Machine-learning estimates, not calculations

Q: What does ML-predicted r2SCAN+rVV10 give for a tungsten carbide (10-11)/TbHg(110) junction?
A: The work of separation W_sep is 3.18 J m⁻².

Task: estimate the ML-predicted r2SCAN+rVV10 result for a lead(110)/sodium iodide (110) junction (remark: this method failed a lab check: work of separation).
Answer: work of separation W_sep 0.27 J m⁻²

Task: estimate the ML-predicted r2SCAN+rVV10 result for Mg(0001) on PtSi(210) (MnP structure) (remark: this method has passed no lab check, and failed one on pairs that react).
Answer: work of separation W_sep 2.23 J m⁻²

Q: What does ML-predicted r2SCAN+rVV10 give for a copper gallium diselenide (101)/copper scandium oxide (11-22) junction?
A: The work of separation W_sep is 1.34 J m⁻².

Task: estimate the ML-predicted r2SCAN+rVV10 result for a copper monotelluride (001)/barium zincate (10-10) junction (remark: this method failed a lab check: work of separation).
Answer: work of separation W_sep 0.35 J m⁻²

Task: estimate the ML-predicted r2SCAN+rVV10 result for P4/mbm Hf3Ge2(100) on Pm-3m Ba3SnO(110).
Answer: work of separation W_sep 1.28 J m⁻²

Task: estimate the ML-predicted r2SCAN+rVV10 result for a barium trisulfide (101)/Ba2ZnBi2(110) junction.
Answer: work of separation W_sep 0.64 J m⁻²

Q: What does ML-predicted r2SCAN+rVV10 give for P4/mmm CoPt(001) on Pm-3m VTc(110)?
A: The work of separation W_sep is 5.04 J m⁻².